Machine-learning estimates

ML-DFT-r2SCAN predicts that Zr₂OSc (Cmcm, no. 63) has a CIE 1976 lightness of 78.3.